Surrogate-model predictions

monoclinic HfO2 (P21/c), Ag-on-Hf substitution and In on the Hf sublattice on neighbouring sites by ML-HSE06 -> binding energy (positive if they attract) (Ag_Hf(0) + In_Hf(0) → Ag_Hf–In_Hf(0)) 0.82 eV